# Neural-network predictions for real and hypothetical materials

formula & functional & energy per unit area to separate the interface into unrelaxed slabs [J m⁻²] \\
\hline
ZrSe3 monolayer on a PdTe2 electrode & ML-r²SCAN+rVV10 & 0.32 \\